Task: estimate the ML-r²SCAN+rVV10 result for 1L PtS$_2$/AuIn$_2$(111).
Answer: unrelaxed work of adhesion 0.61 J m-2

Task: estimate the ML-DFT-r2SCAN result for copper containing dissolved technetium at 400 kelvin.
Answer: Gibbs energy of GB segregation -0.31 eV

Q: What does ML-r²SCAN+rVV10 with HSE06 band edges give for cubic CaS(100)/trigonal TiS$_2$(0001)?
A: The barrier height for holes going from CaS to TiS$_2$ is -0.03 eV.

Q: What does ML-r²SCAN+rVV10 with HSE06 band edges give for vanadium at the bismuth position in Bi$_2$S$_3$ (bismuth(III) sulfide) (space group Pnma, #62) (remark: further charges may be stable)?
A: The (0/−1) charge transition level above the VBM is 1.37 eV.

Q: What does ML-DFT-r2SCAN give for CsPd$_4$O$_2$Cl$_4$ (space group I$\bar{4}$2m, #121)?
A: The predicted bandgap is 0.00 eV.

Task: estimate the ML-r²SCAN, quasi-harmonic to first order result for SrPdAlSi$_2$ (space group I$\bar{4}$m2, #119).
Answer: average linear CTE at 300 K (r2SCAN) 13.6 ppm/K

Task: estimate the ML-r²SCAN+U+rVV10 result for Sr$_3$CaFe$_4$O$_{10}$ (space group C2, #5).
Answer: bulk modulus 116 GPa

Q: What does ML-r²SCAN+rVV10 give for monolayer InSe on Ga(010)?
A: The unrelaxed work of adhesion is 0.41 J m-2.